README: all listed values are machine-learned estimates of what the stated method would give and should not be cited as calculations or measurements. Some random noise has been added.

Surrogate HSE06 puts the complex binding energy (> 0 is attractive) for neutral pair from neutral constituents for titanium in an interstitial position paired with substitutional palladium (Tiᵢ–Pd_Si) in diamond cubic Si at 1.8 eV.
At the surrogate r²SCAN level, the segregation energy (minimum dopant energy over interface sites minus its energy within the semiconductor) for one Zn atom in an interstitial position placed at the MnSi-on-SiGe(001) interface (remark: an idealized interface) is -1.9 eV.
Surrogate HSE06 complex binding energy for neutral pair from neutral constituents (positive = bound) for the Zr interstitial complexed with the Fe interstitial in diamond-cubic germanium: 1.73 eV.
Here the segregation energy (negative when the best interface site is more stable than a site inside the semiconductor) for Fe at an interstitial site at the interface that Ge(111) forms with CuZn (remark: an idealized interface) is given by surrogate r²SCAN as about -1.4 eV.
For the separation energy per unit area (after relaxation, impurity kept on the side that minimizes the energy) for the Bi(0001)/La2O3(0001) (A-type sesquioxide type) stack with 4.2 Al atoms per square nanometre between the layers (remark: not checked against measurements), the surrogate r²SCAN value is 0.5 J/m^2.
Surrogate r2SCAN+rVV10 relaxed interfacial work of separation for the In(101)/RuB2(210) (ruthenium diboride type) boundary decorated with H at 0.25 monolayer coverage (remark: this method has passed no lab check, and failed one on pairs that react): 1.65 J/m^2.
The impurity-modified work of separation that surrogate r2SCAN+rVV10 assigns to the Pt(111)/La2O3(0001) (A-type sesquioxide type) boundary decorated with a sheet density of 5.3e14 Cl atoms per cm² (remark: this method failed a lab check: a work of adhesion's change between two substrates) is 0.8 J/m^2.
Surrogate r²SCAN segregation energy (energy change on moving the dopant from inside the semiconductor to its most stable interface site) for a substitutional B atom at the amorphous Zr0.7La0.3O1.85/Si(001) interface (remark: an idealized interface; a learned potential made the glass): -0.35 eV.
The surrogate r2SCAN+rVV10 number for the interfacial work of separation of Ir(111)/ZrO2(101) (tetragonal zirconia structure) with H at 2.2 atoms per nm² between film and substrate (remark: this method failed a lab check: a work of adhesion's change between two substrates) is 1.18 J/m^2.
Q: What is the surrogate HSE06 binding energy for neutral defects (isolated defects minus complex) for the vacancy–aluminum complex (Vac_{Hf}–Al_{Zr}) in ordered Hf0.5Zr0.5O2 (Pc, ordered alloy structure)? A: about 0.10 eV.
